Surrogate-model predictions

Compound & Functional & Remark & Work of separation (WoS) [J/m²] \\
\hline
cubic HoTe (100) deposited on tetragonal Ti$_{2}$N (110) & surrogate r²SCAN+rVV10 & - & 2.15 \\
cubic CoAl (100) deposited on hexagonal TlInS$_{2}$ (0001) & surrogate r²SCAN+rVV10 & this method failed a lab check: work of separation & 1.14 \\
cubic Nb$_{3}$Te (110) deposited on hexagonal Ti$_{2}$AlN (0001) & surrogate r²SCAN+rVV10 & - & 4.15 \\
cubic CaS (100) deposited on tetragonal ZnAl$_{2}$Se$_{4}$ (001) & surrogate r²SCAN+rVV10 & - & 0.77 \\
rhombohedral NiS (02$\bar{2}$1) deposited on orthorhombic Ca$_{3}$AsN (100) & surrogate r²SCAN+rVV10 & this method failed a lab check: work of separation & 1.23 \\
cubic HoAs (100) deposited on cubic AuZn (110) & surrogate r²SCAN+rVV10 & - & 1.44 \\
I4/m Ti4O5(001) on Pa-3 MgSe2(100) & surrogate r²SCAN+rVV10 & this method failed a lab check: work of separation & 1.34 \\
TiSi$_{2}$ (111) (Fddd) deposited on tetragonal YSi$_{2}$ (001) & surrogate r²SCAN+rVV10 & - & 2.01 \\
cubic Th (100) deposited on orthorhombic HfSi (110) & surrogate r²SCAN+rVV10 & - & 2.52 \\
monoclinic SrBiO$_{3}$ (011) deposited on cubic Rb$_{2}$TeCl$_{6}$ (111) & surrogate r²SCAN+rVV10 & - & 0.38 \\
orthorhombic Pd$_{3}$S (110) deposited on hexagonal Hf$_{5}$Ge$_{3}$ (10$\bar{1}$0) & surrogate r²SCAN+rVV10 & - & 4.25 \\
hexagonal PdTe (10$\bar{1}$1) deposited on tetragonal Mn$_{2}$Au (001) & surrogate r²SCAN+rVV10 & - & 2.42 \\
P4/mmm CuAu(110) on Fm-3m Cu(111) & surrogate r²SCAN+rVV10 & - & 2.98 \\
tetragonal Sn (110) deposited on orthorhombic ScGe (111) & surrogate r²SCAN+rVV10 & - & 1.28 \\
Fd-3m LaRh2(100) on R-3c LaCuO3(01-12) & surrogate r²SCAN+rVV10 & - & 4.62 \\
tetragonal Mn$_{2}$Au (103) deposited on tetragonal Ta$_{2}$B (211) & surrogate r²SCAN+rVV10 & - & 3.6 \\